ML estimates for known or invented materials (not calculations).

orthorhombic Li5Tb14Zr7AgS38 (Fmm2) | ML-r2SCAN and HSE06 | optical dielectric constant: 6.08
C2/c Bi2Ti4O11(201) on Im-3m Nb(100) | ML-r2SCAN+rVV10 (remark: this method failed a lab check) | work of separation per unit area: 2.94 J m⁻²
BaAc2ZnTe5 (P3) | ML-r2SCAN+D4 | B0: 37.2 GPa
monoclinic Na6ZnSn2 (C2/m), zinc hopping between interstitial positions, path: the easiest | ML-r2SCAN on a learned potential's paths | migration barrier Em: 0.33 eV
cubic Zn2VGa(110) slab (Fm-3m) | an ML model of the study of adsorption in HSE06+D4 (starting from r2SCAN's structures) | energy of adsorption of sulfur from D4-corrected HSE06: -2.35 eV
cubic NaF(100)/monoclinic HfS3(001) stack | ML-r2SCAN+rVV10 with HSE06 band edges | valence band lineup (NaF measured from HfS3): -1.92 eV
tetragonal copper zinc tin selenide (Cu2ZnSnSe4) (I-4), substitutional samarium impurity at the zinc site, under the most favorable growth conditions for the defect | ML-r2SCAN with HSE06 band edges (remark: further charges may be stable) | defect formation enthalpy with the Fermi energy at midgap: 1.58 eV
Os3Nb gate electrode on amorphous SiO2 | ML-DFT (r2SCAN) (remark: a learned potential made the glass; this method failed a lab check) | effective metal work function: 4.27 eV
Y3Pt2SrIn3 (P-62m) | ML-DFT (r2SCAN) | shear modulus G: 33.7 GPa
Ti3W gate electrode on amorphous Al2O3, with 7 interfacial O atoms per nm² | ML-DFT (r2SCAN) (remark: a learned potential made the glass; this method failed a lab check) | effective metal work function: 3.67 eV
rhombohedral CuRhO2(10-14)/rock-salt LiF(100) stack | ML-r2SCAN+rVV10 with HSE06 band edges | valence band lineup (CuRhO2 measured from LiF): 4.09 eV
tetragonal strontium zincate (SrZnO2) (I-42d) | ML-DFT (r2SCAN) | estimated electronic band gap: 2.36 eV
orthorhombic NbAg2Ba(011) slab (Cmcm) | ML-DFT (r2SCAN) | surface energy γ: 0.68 J m⁻²
orthorhombic magnesium selenate (MgSeO4) (Cmcm) | ML-DFT (r2SCAN) | static k value: 6.6
LaYPd4In2 (Im-3m) | ML-DFT (r2SCAN) | E_f: -0.78 eV per atom
rhombohedral PbZn(OH)6 (R-3) | ML-DFT (r2SCAN) | E_f: -1.10 eV per atom